# Values estimated by a neural network for possibly hypothetical materials

compound  symmetry  method  electronic permittivity
CeNiTeO6  #102  ML-HSE06  4.62